{"formula": "stack of two TiSiTe monolayers", "xc": "ML-r²SCAN+rVV10", "remark": "this method failed a lab check", "work of adhesion (Wad) [J m⁻²]": 0.459}